Machine-learning estimates, not calculations

We ran surrogate r2SCAN+rVV10 on Pnma IrSi(010) on I4/mcm CsN3(100) (remark: this method failed a lab check: work of separation) and found that its work of separation is 0.96 J/m².
We ran surrogate r2SCAN+rVV10 on Fm-3m Ac(111) on Im-3m Ta(111) and found that its work of separation is 2.78 J/m².
We ran surrogate r2SCAN+rVV10 on Fd-3m LiZn(111) on Pm-3m TiRe(110) and found that its work of separation is 2.71 J/m².
When an AuSn(0001) [P6₃/mmc]/CdS(0001)B [P6₃mc] junction is calculated with surrogate r2SCAN+rVV10 (remark: this method failed a lab check: work of separation), the work of separation is 1.19 J/m².